Predictions of a model fitted to DFT (not first-principles results):

Task: estimate the ML-r2SCAN meta-GGA result for Ta7Zn4SbO24 (Pbcn) (temperature: 300).
Answer: isotopically pure average lattice thermal conductivity at 300 K (r2SCAN, BTE) 3 W/m·K

Task: estimate the ML-r2SCAN meta-GGA result for RbSr2SbBr5N (P63/mmc).
Answer: predicted E_gap 2.9 eV